Estimates, from a fitted model

Columns: ML-estimated highest zone-center phonon frequency [THz]; ML-estimated average atomic volume [Å³ per atom]; ML-estimated bulk modulus B [GPa]; ML-estimated heat of formation [eV atom⁻¹]; ML-estimated Debye temperature [K]
Pr$_2$Tm$_6$Sc$_2$HgS$_{16}$ 11.0 22.1 79 -2.16 274
Sr$_2$LaSbO$_6$ [Fm$\bar{3}$m] 21.5 14.97 130 -2.96 415
hexagonal Cs2MnH9 [P-62m, No. 189] 57.8 15.87 14 -0.13 192
KFeH$_2$ReO$_5$ 53.0 12.61 50 -1.55 319
Rb$_2$Ge$_2$S$_5$ 13.8 28.5 16 -0.91 183
Rb$_6$PAu$_4$I$_{21}$ 7.87 41.9 12 -0.70 97.1
K$_7$Hf$_2$CoF$_{17}$ 16.5 15.94 40 -3.37 306
BaLu$_4$CdCu$_2$Te$_{10}$ 5.34 29.9 44 -1.14 176